Estimates, from a fitted model

# ML-estimated lattice constant c [Å]; ML-estimated formation enthalpy [eV/atom]; ML-estimated volume per atom [Å³]; ML-estimated thermal conductivity [W/(cm K)]; ML-estimated bulk modulus [gigapascals]
LuAs2Pt2 (#139), 10.07 -0.84 17.71 0.134 139
RbEuFe4Sb4 (#123), 13.82 -0.34 23.8 0.0187 41.1
Dy26Mn8Ge9 (#127), 6.01 -0.56 24.5 0.0158 66
Ho4Ge2S3O7 (#141), 9.21 -2.85 14.90 0.0252 121
CuAs12P4O12Br (#159), 11.74 -1.12 19.88 0.0185 24.2
H3O4SiVZn (#148), 10.77 -1.72 10.55 0.0200 58
SrCe3Al (#129), 9.85 -0.19 35.5 0.0193 24.8
LiNi0.4Al0.1Zn0.15Co0.35O2 (R-3m), 19.54 -1.82 8.46 0.0391 136
Li10N3Cl (P-6m2), 7.33 -0.65 12.54 0.0398 44.2
Sr0.82Y0.18 (R-3m), 17.47 0.03 50.8 0.079 15.1
AgNb7 (#139), 6.74 0.05 17.88 0.248 172
Zn3As0.08P1.92 (#137), 11.53 -0.36 18.73 0.0426 72
Sr7Sb3 (P63mc), 16.52 -0.92 37.3 0.0111 31.9
Al7Fe3ClO13 (#161), 10.30 -2.91 10.46 0.053 181
Pr3B10H4Rh29 (#129), 6.07 -0.40 12.25 0.181 219
CoHg (P4/mmm), 4.232 0.19 15.69 0.224 109
K3RhCl6 (#163), 10.45 -1.70 28.0 0.0096 17.4
MgHBr (#129), 7.54 -1.07 18.53 0.0322 20.8
GdSi2Sn2 (#139), 13.77 -0.38 22.6 0.195 70
Ru0.4Pt0.6 (#194), 9.44 0.00 14.47 0.70 288
Co2Ge2Li0.06Nd0.94 (#139), 10.64 -0.58 16.48 0.244 112
BaFMgTe (#129), 11.08 -2.41 25.7 0.0202 41.9
Zn5Li2W3O15 (P63mc), 11.00 -2.09 10.98 0.0225 123
MnBiYS4 (#166), 23.14 -1.24 23.2 0.0112 56